Estimates from a network trained on simulations for possibly hypothetical materials:

At the ML-r2SCAN meta-GGA level, V<sub>2</sub>Rh<sub>3</sub>Ir<sub>3</sub> (space group Pm) shows an interband ε2 (5 eV) of 9.